orthorhombic Sc₇Rh₂S₂ (Imm2) by ML-PBEsol -> rigidity modulus 41.0 GPa
NdMnGeH (P4/nmm) by ML-r2SCAN -> rigidity modulus 57 GPa